Surrogate-model predictions for real and hypothetical materials

We ran ML-r²SCAN+rVV10 on NaAgGa2Te4 (I-4) (at 300 K) and found that its median lifetime of the phonons responsible for heat conduction is 12.6 ps. When HfMn3Mg4O12 (R-3m) (at 300 K) is calculated with ML-r²SCAN+U, the median lifetime of the phonons responsible for heat conduction is 13.4 ps. When hafnium nitride bromide (R-3m) (at 300 K) is calculated with ML-r²SCAN+rVV10, the median lifetime of the phonons responsible for heat conduction is 19.5 ps. When Sr6PrScB6O18 (R-3) (at 300 K) is calculated with ML-r²SCAN, the median lifetime of the phonons responsible for heat conduction is 4.5 ps. We ran ML-r²SCAN on Na2CaHfF8 (I-4) (at 300 K) and found that its median lifetime of the phonons responsible for heat conduction is 3.90 ps. We ran ML-r²SCAN on Er2Sr2O5 (P21/c) (at 300 K) and found that its median lifetime of the phonons responsible for heat conduction is 10.5 ps. We ran ML-r²SCAN on OsSc2Ca4S3O18 (P-1) (at 300 K) and found that its median lifetime of the phonons responsible for heat conduction is 3.66 ps. When V3Zn5Sn3O16F5 (C2/m) (at 300 K) is calculated with ML-r²SCAN, the median lifetime of the phonons responsible for heat conduction is 10.0 ps. We ran ML-r²SCAN on ZnAu2O4 (I41/a) (at 300 K) and found that its median lifetime of the phonons responsible for heat conduction is 13.9 ps. When Hg4Al6O12Fe (I-43m) (at 300 K) is calculated with ML-r²SCAN, the median lifetime of the phonons responsible for heat conduction is 6.6 ps. When ZrMn2ZnO6 (P1) (at 300 K) is calculated with ML-r²SCAN+U, the median lifetime of the phonons responsible for heat conduction is 8.2 ps. When AlMgLiS3 (P-31m) (at 300 K) is calculated with ML-r²SCAN+rVV10, the median lifetime of the phonons responsible for heat conduction is 2.95 ps.